According to ML-DFT-r2SCAN, Ta3V (Fm-3m) has a bulk modulus of 179 GPa.

According to ML-DFT-r2SCAN, ScHfZrCu (P4mm) has a bulk modulus of 94 GPa.